Estimates for ideal, clean interfaces

When P63/mmc Er(0001) on P6/mmm ThNi2(10-11) is calculated with ML-estimated r2SCAN+rVV10, the work of separation W_sep is 2.95 J/m².
When Pm-3m TiIr3(100) on I4/mmm Y2BiO2(001) is calculated with ML-estimated r2SCAN+rVV10, the work of separation W_sep is 3.82 J/m².
We ran ML-estimated r2SCAN+rVV10 on Pnma CuSbS2(001) on P4mm PbTiO3(100) and found that its work of separation W_sep is 0.58 J/m².
When KH(110)/SnO(001) is calculated with ML-estimated r2SCAN+rVV10, the work of separation W_sep is 0.22 J/m².
We ran ML-estimated r2SCAN+rVV10 on Co(0001)/TeO2(101) (remark: this method failed a lab check: a work of adhesion's change between two substrates) and found that its work of separation W_sep is 1.36 J/m².
When TcP3(100)/Mg3Nb6O11(0001) is calculated with ML-estimated r2SCAN+rVV10, the work of separation W_sep is 1.37 J/m².
When TiAl(101)/PbWO4(001) is calculated with ML-estimated r2SCAN+rVV10 (remark: this method failed a lab check: a work of adhesion's change between two substrates), the work of separation W_sep is 1.77 J/m².
We ran ML-estimated r2SCAN+rVV10 on FeNi3(110)/Ag(111) and found that its work of separation W_sep is 2.57 J/m².
We ran ML-estimated r2SCAN+rVV10 on ZrPtGe(101)/Ti4O5(101) and found that its work of separation W_sep is 3.38 J/m².
We ran ML-estimated r2SCAN+rVV10 on TmMg(100)/CaMg2As2(0001) (remark: this method failed a lab check: work of separation) and found that its work of separation W_sep is 1.48 J/m².
When La(111)/WB(110) is calculated with ML-estimated r2SCAN+rVV10 (remark: this method has passed no lab check, and failed one on pairs that react), the work of separation W_sep is 3.12 J/m².
We ran ML-estimated r2SCAN+rVV10 on Fm-3m Co(111) on R-3c InF3(01-12) (remark: this method failed a lab check: work of separation) and found that its work of separation W_sep is 0.96 J/m².
We ran ML-estimated r2SCAN+rVV10 on Si(100)/Bi2In4S9(001) and found that its work of separation W_sep is 1.74 J/m².
We ran ML-estimated r2SCAN+rVV10 on PtO2(100)/monoclinic Ga2O3(100) and found that its work of separation W_sep is 1.62 J/m².
When PdAs2(100)/NaCl(100) is calculated with ML-estimated r2SCAN+rVV10 (remark: this method failed a lab check: work of separation), the work of separation W_sep is 0.28 J/m².
We ran ML-estimated r2SCAN+rVV10 on P42/n Hf3Ge(100) on I41/amd TiO2(112) (remark: this method failed a lab check: work of separation) and found that its work of separation W_sep is 2.39 J/m².